Li(H2SO3)(HSO3) [Pc] | ML-r²SCAN with spin–orbit coupling | valence-band spin splitting Δv 0.04 meV